Surrogate-model predictions

* Si-I, Co interstitial and one Se atom in place of a host Si atom side by side: surrogate HSE06 (remark: shallow levels aren't counted) transition level above valence band (+2/+1) 0.12 eV